Estimated by a model fitted to DFT

* P-4m2 InGaAs2 (001) [zincblende (100)] on F-43m CuBr (110): ML-r2SCAN+rVV10 ideal work of separation (W_sep) 0.5 J/m2
* Pm-3m CoAl (110) on I222 Ag2BaSnSe4 (010): ML-r2SCAN+rVV10 (remark: this method failed a lab check: work of separation) ideal work of separation (W_sep) 1.7 J/m2
* La (111) bonded to Pb-terminated tetragonal perovskite-structured PbTiO3 (100): ML-r2SCAN+rVV10 (remark: this method failed a lab check: a work of adhesion's change between two substrates) separation work 1.4 J/m2
* P21/c MoO2(010) on R3m NiS(10-11): ML-r2SCAN+rVV10 ideal work of separation (W_sep) 1.6 J/m2
* I4/mmm TaNi2(112) on P63/mmc Ru(0001): ML-r2SCAN+rVV10 ideal work of separation (W_sep) 4.8 J/m2
* P21/c MoO2 (100) on Pm-3m LuPd (110): ML-r2SCAN+rVV10 ideal work of separation (W_sep) 2.7 J/m2
* Cmcm ZrGe2 (001) on Im-3m Nb (100): ML-r2SCAN+rVV10 ideal work of separation (W_sep) 3.5 J/m2
* Fd-3m ZrW2 (110) on Pm-3m ScRh3 (100): ML-r2SCAN+rVV10 ideal work of separation (W_sep) 6 J/m2